Rough figures, taken from calculations and perturbed at random.

Using approximate DFT (r2SCAN), we find that the shift of the band offsets (GaP less Si) for the GaP/Si(001) heterojunction with O incorporated interstitially at the interface (0.84 x 10^14 cm^-2) is about 0.02 eV.
Evaluating the transition level above valence band (+3/+1) for the N-Si pair (N_O–Si_Hf) in ferroelectric orthorhombic hafnium oxide with approximate DFT (r2SCAN) gives 1.04 eV.
Turning to Mo0.75W0.25S2 on ZrSSe, the approximate r2SCAN+rVV10 with HSE06 band edges electron barrier from the lower sheet into the upper amounts to about 1.0 eV.
[approximate DFT (r2SCAN)] The activation energy of diffusion for diffusion of Pt-site Ru via Pt vacancies in fcc platinum (Fm3̄m, No. 225) (remark: The final single points moved r2SCAN's barrier by -0.27 eV, so it depends on the k-points, or on which electronic state a run finds) is about 2.0 eV.
If you need the transition level above valence band (+2/+1) for the Cl-La pair (Cl_O–La_Al) in α-alumina, approximate hybrid DFT (HSE06) gives about 0.57 eV.
For Ga on Ge's site next to N on O's site in rutile GeO2 (P42/mnm) (remark: Ga_Ge–N_O(+3) has rearranged away from the named sites), the metastable transition level above valence band (+3/+2) expected from approximate hybrid DFT (HSE06) is about 1.7 eV.
We consider an oxygen divacancy (V_O–V_O) in zirconium silicate (ZrSiO₄) (I4₁/amd, No. 141), for which the approximate hybrid DFT (HSE06) transition level above valence band (+4/+1) is about 3.1 eV.
Method: approximate r2SCAN+rVV10 with HSE06 band edges; property: hole barrier; structure: monolayer WSi2N4 on Mo(111) (remark: this method failed a lab check: a barrier's change between two contacts, against spectra); value: 2.49 eV.
Based on approximate hybrid DFT (HSE06), the top of the highest hop in which the guest moves for N migration by the vacancy mechanism in HfO2 (P21/c, monoclinic, on O's site, paired with a vacancy of O, charge +1) is estimated at 2.12 eV.
Based on approximate hybrid DFT (HSE06), the binding energy (positive if they attract) (between neutral defects) for the B-C pair (B_N–C_N) in h-boron nitride is estimated at 0.62 eV.
If approximate hybrid DFT (HSE06) is used for the interface of In0.5Al0.5P on In0.5Ga0.5P(001), the resulting conduction band offset (In0.5Al0.5P less In0.5Ga0.5P) is about 0.24 eV.
This section concerns the C-Sn pair (C_N–Sn_Ga) in alpha-gallium nitride, whose binding energy (positive if they attract) (Fermi level at mid-gap) in approximate hybrid DFT (HSE06) is about 0.4 eV.
